This document contains no calculations or measurements, only machine-learned estimates of what each named method would give. Some random noise has been added.

The value we adopt for the estimated HSE06 neutral-interstitial binding energy of a vacant site bordered by four P in substitutional positions in germanium with a single Pd interstitial attached is 3.0 eV.
Question: For the interface between Ta(110) and N-ended Ta2N(-12-11) (ε-Fe2N structure) containing H impurities at 1.1e15 cm⁻² (remark: this method has passed no lab check, and failed one on pairs that react), what is the work of separation (relaxed separated slabs minus the joined interface, per unit area, with the impurity on its preferred side) in estimated r2SCAN+rVV10? Answer: about 3.3 J/m².
Q: What is the estimated HSE06 total vacancy-dopant binding energy for a vacancy decorated with one B and three Zn on adjacent substitutional sites in germanium (remark: all defects neutral)? A: about 2.8 eV.
For a layer of Bi(0001) on a substrate of rock salt-type VC(001) with S at a coverage of 1.83 ML sandwiched between them (remark: not checked against measurements), the relaxed interfacial work of separation at the estimated r2SCAN level of theory is about 0.22 J/m².
The table lists the estimated r2SCAN work of separation (relaxed, with the impurity staying on whichever surface gives the lower energy) for sinoite-type Si2N2O(010) coated with Cr(110), with 11.6 atoms of N per square nanometre at the boundary (remark: not checked against measurements) as about 0.85 J/m².
When the ScSi/Ge(001) interface with the Co_i defect (remark: an idealized interface) is treated with estimated r2SCAN, the interface segregation energy is -2.38 eV.
